Machine-learning estimates, not calculations

1. MgB2 (10-10)/HoTl (111) interface: ML-predicted r²SCAN+rVV10 work of interfacial separation 2.98 J m⁻²
2. Ta2GaC (0001)/Nb2GaC (0001) interface: ML-predicted r²SCAN+rVV10 work of interfacial separation 6.18 J m⁻²
3. CoAl (110)/rock salt-structured NbC (001) interface: ML-predicted r²SCAN+rVV10 (remark: this method has passed no lab check, and failed one on pairs that react) work of separation (WoS) 2.67 J m⁻²
4. AlInN2 (010) [wurtzite (10-10)]/Cu2MgSiSe4 (110) interface: ML-predicted r²SCAN+rVV10 work of interfacial separation 1 J m⁻²